Rough figures, taken from calculations and perturbed at random

When a nearest-neighbor pair of an O atom at an interstitial site and C replacing an Al atom in α-Al2O3 is calculated with approximate HSE06, the pair binding energy at total charge +2 is 1.33 eV.
When one Y atom in place of a host Hf atom as a nearest neighbour of the Y_Hf substitutional defect in Hf0.5Zr0.5O2 in hafnia's polar orthorhombic form, with Hf and Zr in alternate (001) planes is calculated with approximate HSE06, the fixed-charge binding energy (q = -2) is -0.15 eV.
We ran approximate HSE06 on the Li_Zn-Sn_Ga complex in crystalline InGaZnO4, with Ga and Zn ordered in rows and found that its association energy for Li_Zn(-1) + Sn_Ga(+1) → Li_Zn–Sn_Ga(0) is -0.08 eV.
We ran approximate HSE06 on a single H interstitial adjacent to the Zn vacancy in zinc-blende ZnSe (remark: the host may rearrange around v_Zn–H_i(+1)) and found that its binding energy (positive if they attract) (v_Zn(0) + H_i(+1) → v_Zn–H_i(+1)) is 1.2 eV.
When Ge on In's site next to W on In's site in bixbyite In2O3 is calculated with approximate HSE06, the complex binding energy with E_F at mid-gap is -0.93 eV.
When the Y_Hf substitutional defect with Ba on the Hf sublattice as its nearest neighbour in monoclinic HfO2 is calculated with approximate HSE06, the complex binding energy for total charge -3 is -0.42 eV.
When one Zr atom in place of a host Ga atom and Zn occupying one Ga site side by side in monoclinic Ga2O3 is calculated with approximate HSE06, the neutral-state association energy is 3.45 eV.
We ran approximate HSE06 on O occupying one C site paired with O occupying one C site at nearest-neighbour distance in 3C-SiC and found that its binding energy (positive if they attract) (between neutral defects) is 0.74 eV.
We ran approximate HSE06 on the Ga_Si-Na_i pair in diamond cubic Si and found that its association energy for Ga_Si(-1) + Na_i(+1) → Ga_Si–Na_i(0) is 0.56 eV.
When Al on Si's site next to Ti on Hf's site in hafnon, HfSiO4 is calculated with approximate HSE06, the binding energy of the -3 complex is -0.49 eV.
When the 1NN complex of the H_i defect with Al occupying one Ti site in anatase TiO2 in I41/amd is calculated with approximate HSE06, the binding energy evaluated at the conduction band's bottom is -0.12 eV.
We ran approximate HSE06 on a complex of a N_O substitution and substitutional N on the O sublattice in wurtzite ZnO and found that its binding energy for E_F pinned at the conduction band's bottom is -0.23 eV.
When Sn in place of one In atom beside P at an In site in zinc-blende InP is calculated with approximate HSE06, the complex binding energy with E_F at the valence band's top is -0.33 eV.
We ran approximate HSE06 on S on the O site paired with a Na atom at an interstitial site in α-quartz SiO2 and found that its binding energy for all-neutral constituents is 0.14 eV.
We ran approximate HSE06 on a complex of Sr on the La sublattice and the O vacancy at nearest-neighbour separation in A-type La2O3 and found that its binding energy for all-neutral constituents is 4.41 eV.
We ran approximate HSE06 on O substituting for S and one Cl atom in place of a host S atom side by side in 2H-MoS2 in P63/mmc and found that its binding energy with the Fermi level at the valence band's top is -0.09 eV.
When an As_Ge substitution next to silicon replacing a germanium atom in diamond-cubic Ge is calculated with approximate HSE06, the binding energy (positive if they attract) (As_Ge(+1) + Si_Ge(0) → As_Ge–Si_Ge(+1)) is 0.06 eV.
When C on the N sublattice as a nearest neighbour of one C atom in place of a host N atom in c-BN is calculated with approximate HSE06, the complex binding energy for total charge 0 is 1.72 eV.
We ran approximate HSE06 on the Zn_Ga-V_Ga complex in wurtzite GaN (remark: Zn_Ga–v_Ga(+1) can rearrange into a lower defect; the host may rearrange around Zn_Ga–v_Ga(+1); Zn_Ga–v_Ga can rearrange into a lower defect) and found that its binding energy (positive if they attract) (Zn_Ga(0) + v_Ga(+1) → Zn_Ga–v_Ga(+1)) is 1.39 eV.
When the nearest-neighbour configuration of the Mg-on-Ga substitution and the Ga vacancy in zinc-blende GaAs is calculated with approximate HSE06 (remark: Mg_Ga–v_Ga can rearrange into a lower defect; v_Ga can rearrange into a lower defect), the pair binding energy (Mg_Ga(-1) + v_Ga(-1) → Mg_Ga–v_Ga(-2)) is 0.07 eV.
When the Cl_O-H_i pair in monoclinic ZrO2 is calculated with approximate HSE06 (remark: the host may rearrange around Cl_O(+3)), the binding energy (positive if they attract) (Cl_O(+3) + H_i(+1) → Cl_O–H_i(+4)) is -0.19 eV.
When a Ti_Al substitution beside Ge in place of one Al atom in wurtzite AlN is calculated with approximate HSE06, the binding energy (attraction positive) for Ge_Al(+1) + Ti_Al(+1) → Ge_Al–Ti_Al(+2) is -0.9 eV.
We ran approximate HSE06 on N on O's site next to Na on Cu's site in cuprite Cu2O and found that its energy lowering upon pairing, N_O(0) + Na_Cu(0) → N_O–Na_Cu(0) is -0.34 eV.
We ran approximate HSE06 on a nearest-neighbor pair of tin on the germanium site and phosphorus replacing a germanium atom in zinc-blende SiGe in F-43m (an ordered alloy) (remark: P_Ge–Sn_Ge(+1) can rearrange into a lower defect; Sn_Ge(0) can rearrange into a lower defect) and found that its binding energy, neutral complex from neutral partners is 0.05 eV.
When the nearest-neighbour pair of the Hf-on-Y substitution and the V_O defect in bixbyite Y2O3 is calculated with approximate HSE06, the pair binding energy at total charge +1 is 0.32 eV.
We ran approximate HSE06 on the nearest-neighbour pair of the Al_Sn substitutional defect and a vacancy left by a missing O atom in rutile SnO2 and found that its complex binding energy for total charge +2 is 0.65 eV.
When a vacancy on the La site beside substitutional Mg on the Al sublattice in rhombohedral LaAlO3 in R-3c is calculated with approximate HSE06 (remark: the host may rearrange around Mg_Al–v_La(0)), the binding energy (positive if they attract) (Mg_Al(0) + v_La(0) → Mg_Al–v_La(0)) is 1.24 eV.
When nitrogen substituting for sulfur paired with an extra, interstitial hydrogen atom in tungstenite (WS2) in P63/mmc is calculated with approximate HSE06, the binding energy when E_F lies at the conduction band's bottom is 1.81 eV.
We ran approximate HSE06 on the Cl_S-V_S complex in zinc-blende ZnS (remark: the host may rearrange around Cl_S–v_S(0)) and found that its neutral complex dissociation energy is 0.94 eV.
We ran approximate HSE06 on a carbon atom occupying a silicon site paired with a titanium atom occupying a silicon site in beta-Si3N4 and found that its stabilization energy of the pair in C_Si(-2) + Ti_Si(-1) → C_Si–Ti_Si(-3) is 0.45 eV.